According to ML-DFT (r2SCAN), a-SiO2/(Ge,Y)Ox/a-HfO2 (Ge:Y = 75:25 in the interlayer) (remark: a learned potential made the glass; this method failed a lab check; the HfO2 is largely crystalline) has a Vth shift of -0.118 V. According to ML-r²SCAN+rVV10, tantalum aluminum hafnium oxide glass (Al/(Ta+Al+Hf) = 0.3, Hf/(Ta+Al+Hf) = 0.11) (remark: a learned potential made the glass) has an E_form of -3.14 eV per atom. According to ML-HSE06 + spin-orbit coupling, the In0.1875Al0.125Ga0.6875As0.5P0.5/Si1−xGex (x = 0.1875) interface, pseudomorphic on GaAs(001) (remark: this method failed a lab check) has a valence band lineup (In0.1875Al0.125Ga0.6875As0.5P0.5 measured from Si0.8125Ge0.1875) of -0.25 eV. At the ML-DFT (r2SCAN) level, Mg5Ta6Al11Zn12Os3 [Cmmm] shows an intraband plasma frequency of 2.55 eV. At the ML-HSE06 + spin-orbit coupling level, GaAs/GaAs0.125P0.625Sb0.25 on Ge(110) (remark: this method failed a lab check) shows a conduction band lineup (GaAs0.125P0.625Sb0.25 measured from GaAs) of 0.31 eV. According to ML-DFT (r2SCAN), BaGeUO6 [No. 149] has an enthalpy of formation of -2.84 eV per atom. At the ML-DFT-PBEsol level, TiMnGa2 [No. 123] shows a room-temperature resistivity of 19.6 μΩ-cm. At the ML-DFT (r2SCAN) level, a (0001) slab of BaCuO2 [No. 194] shows a work function Φ of 2.61 eV.